Surrogate-model predictions

* α-quartz SiO2, C_O substitutional defect paired with the Be-on-Si substitution at nearest-neighbour distance: surrogate HSE06 (remark: shallow levels aren't counted) transition level below conduction band (+2/+1) 4.9 eV
* monoclinic HfO2, Ta_Hf substitution paired with an extra, interstitial Li atom: surrogate HSE06 (remark: shallow levels aren't counted) +2/+1 level below the conduction band minimum 1.45 eV
* B3 AlAs, Hf_Al substitution paired with a chromium interstitial: estimated HSE06 (remark: shallow levels aren't counted) ε(+1/0) measured down from the conduction band edge 0.3 eV
* CaF2 in Fm-3m, Si_Ca-Ni_i complex: ML-HSE06 (remark: shallow levels aren't counted) energy of the +3/+2 transition below the conduction band bottom 5.57 eV